Learned estimates of DFT results for known or invented materials (not first-principles results)

Compound, Space group, Case, Method, Remark, Transition level above valence band (+1/0) [eV]
La3CuGeSe7, P63, Zr on La's site, ML-DD-RSH-CAM, further charges may be stable, 1.83
CuPt2S4, P2/m, Cl on S's site, ML-DD-RSH-CAM, further charges may be stable, 0.78
Ga4AsP3, Amm2, interstitial H, ML-HSE, further charges may be stable, 1.13
monoclinic Ag2CdSiTeSe3, Cm, In substitutional on Cd (In_Cd), ML-HSE, further charges may be stable, 1.13
cubic Li6CdCl8, Fm-3m, Mg substitutional on Li (Mg_Li), ML-r2SCAN with HSE06 band edges, further charges may be stable, 4.60
trigonal CsK2Ho(PO4)2, P-3m1, N substitutional on O (N_O), ML-r2SCAN with HSE06 band edges, further charges may be stable; 4f levels left out, 1.23
Ag1 Al1 Be2 Se4, "I-42m, tetragonal", Be antisite on the Ag site, ML-r2SCAN with HSE06 band edges, further charges may be stable, 2.85
orthorhombic Rb2Pd3Se4, Fddd, Ba substitutional on Rb (Ba_Rb), ML-HSE, further charges may be stable, 1.51
orthorhombic Ca3VN3, Cmcm, S at an interstitial site (S_i), ML-r2SCAN with HSE06 band edges, further charges may be stable, 0.38
trigonal Mg4Hg4Pb4Cl3F21, P-31c, F vacancy (V_F), ML-DD-RSH-CAM, further charges may be stable, 4.21
GaTaO4, C2/m, Cl on O's site, ML-r2SCAN with HSE06 band edges, further charges may be stable, 4.62
rhombohedral Lu3GaO6, R-3, Zr substitutional on Lu (Zr_Lu), ML-r2SCAN with HSE06 band edges, further charges may be stable, 5.18
rhombohedral Cd4ZnTe5, R3m, Nd substitutional on Cd (Nd_Cd), ML-r2SCAN+rVV10 with HSE06 band edges, further charges may be stable; 4f levels left out, 1.57
monoclinic SrSiO3, P21/m, F substitutional on O (F_O), ML-HSE, further charges may be stable, 5.00
orthorhombic CsHoCdTe3, Cmcm, Tb substitutional on Cd (Tb_Cd), ML-HSE, further charges may be stable; 4f levels left out, 1.85
Si2Te3, P1, interstitial Te, ML-r2SCAN+rVV10 with HSE06 band edges, further charges may be stable, 0.41
cubic Li3Sb, -, Li self-interstitial (Li_i), ML-HSE, further charges may be stable, 1.08
BeZnGe2As4, I-4, Al on Be's site, ML-DD-RSH-CAM, further charges may be stable, 1.33
trigonal BaMg2Bi2, P-3m1, Te substitutional on Bi (Te_Bi), ML-r2SCAN+rVV10 with HSE06 band edges, further charges may be stable, 1.11
Sr3B2S6, C2/c, F on S's site, ML-r2SCAN with HSE06 band edges, further charges may be stable, 2.48
tetragonal NaLi3SiO4, I41/a, F substitutional on O (F_O), ML-DD-RSH-CAM, further charges may be stable, 7.50
monoclinic Ca4Si3SnO12, P21, In substitutional on O (In_O), ML-r2SCAN with HSE06 band edges, further charges may be stable, 3.91
orthorhombic BaAl4O7, Pmn21, Mg substitutional on Al (Mg_Al), ML-HSE, further charges may be stable, 0.54
orthorhombic Ta2O5, Pmmn, Re substitutional on Ta (Re_Ta), ML-r2SCAN with HSE06 band edges, further charges may be stable, 2.35